Estimates from a network trained on simulations (not first-principles results).

[ML-r²SCAN+rVV10 with HSE06 band edges] Fm-3m Cu(100) on R3m GeTe(11-20) (remark: this method failed a lab check): electron barrier height = 0.55 eV